Machine-learning estimates, not calculations

With ML-estimated hybrid DFT (HSE06), we obtain for a scandium substitutional on hafnium adjacent to a vanadium interstitial in polar orthorhombic HfO2 (Pca21, No. 29) (remark: shallow levels aren't counted) a charge-state transition level (2−/3−) referenced to the VBM of 5.6 eV.